Estimates for ideal, clean interfaces

Pmc21 ScAlN2(010) [wurtzite (10-10)] on Cc Cu2SiSe3(010) was studied in surrogate r2SCAN+rVV10, where its ideal work of separation (W_sep) equals 1.28 J m⁻².

Within surrogate r2SCAN+rVV10, Pm-3m PrHg(111) on P-3m1 CaMg2N2(0001) (remark: this method failed a lab check: work of separation) is found to have an ideal work of separation (W_sep) of 1.26 J m⁻².

Within surrogate r2SCAN+rVV10, Cu(111) deposited on KNdS2(10-14) (remark: this method failed a lab check: work of separation) is found to have an ideal work of separation (W_sep) of 0.91 J m⁻².

Within surrogate r2SCAN+rVV10, TaB2(10-11) deposited on Sr(0001) is found to have an ideal work of separation (W_sep) of 1.9 J m⁻².

Within surrogate r2SCAN+rVV10, Sr4P2O(001) deposited on ZnSiO3(110) is found to have an ideal work of separation (W_sep) of 1.51 J m⁻².

Within surrogate r2SCAN+rVV10, NiAl(111) deposited on SiO2(001) (I-42d) (remark: this method failed a lab check: work of separation) is found to have an ideal work of separation (W_sep) of 2.19 J m⁻².

Within surrogate r2SCAN+rVV10, B6As(10-11) deposited on cubic ZnS(110) is found to have an ideal work of separation (W_sep) of 2.04 J m⁻².

Within surrogate r2SCAN+rVV10, La2Hf2O7(110) deposited on TiO2(101) (I41/amd) is found to have an ideal work of separation (W_sep) of 1.27 J m⁻².

Within surrogate r2SCAN+rVV10, Fe4N(110) deposited on GaP(110) (remark: this method failed a lab check: work of separation) is found to have an ideal work of separation (W_sep) of 2.64 J m⁻².

Within surrogate r2SCAN+rVV10, Ca(111) on a NaCl(110) substrate (remark: this method failed a lab check: a work of adhesion's change between two substrates) is found to have a separation work of 0.51 J m⁻².

Within surrogate r2SCAN+rVV10, NiSb2(010) deposited on MoSi2(101) is found to have an ideal work of separation (W_sep) of 1.78 J m⁻².

Within surrogate r2SCAN+rVV10, I4/m Nb5Se4(110) on I4/mcm Ni2B(110) is found to have an ideal work of separation (W_sep) of 2.43 J m⁻².

Within surrogate r2SCAN+rVV10, Rh(001) on KMgF3(110) (cubic perovskite structure) (remark: this method failed a lab check: a work of adhesion's change between two substrates) is found to have a separation work of 0.71 J m⁻².

Within surrogate r2SCAN+rVV10, P-6m2 NbN(10-11) on Pm-3m LaAlO3(110) (remark: this method failed a lab check: work of separation) is found to have an ideal work of separation (W_sep) of 2.63 J m⁻².

MgTe(10-10) deposited on GaO2H(100) was studied in surrogate r2SCAN+rVV10, where its ideal work of separation (W_sep) equals 0.42 J m⁻².

Within surrogate r2SCAN+rVV10, Ti3AlC2(0001) deposited on Na3OCl(100) (remark: this method failed a lab check: work of separation) is found to have an ideal work of separation (W_sep) of 2.68 J m⁻².

Within surrogate r2SCAN+rVV10, NaCl(100) deposited on rhombohedral LaAlO3(01-12) is found to have an ideal work of separation (W_sep) of 0.64 J m⁻².

Sc5Si3(0001) deposited on Ag(111) was studied in surrogate r2SCAN+rVV10, where its ideal work of separation (W_sep) equals 2.25 J m⁻².

Within surrogate r2SCAN+rVV10, LaPd3(100) deposited on TiSi2(010) (Cmcm) is found to have an ideal work of separation (W_sep) of 3.7 J m⁻².

MgO(100) deposited on K2PtS2(011) was studied in surrogate r2SCAN+rVV10, where its ideal work of separation (W_sep) equals 0.4 J m⁻².

Ta2Se(001) deposited on monoclinic ZrO2(11-1) was studied in surrogate r2SCAN+rVV10 (remark: this method failed a lab check: work of separation), where its ideal work of separation (W_sep) equals 0.43 J m⁻².

NbAs(103) deposited on Na(100) was studied in surrogate r2SCAN+rVV10, where its ideal work of separation (W_sep) equals 1.11 J m⁻².

hexagonal Co(0001) deposited on ε-GaSe(0001) was studied in surrogate r2SCAN+rVV10 (remark: this method failed a lab check: work of separation), where its ideal work of separation (W_sep) equals 0.69 J m⁻².

Within surrogate r2SCAN+rVV10, Ni(111) deposited on ErSb(100) is found to have an ideal work of separation (W_sep) of 2.54 J m⁻².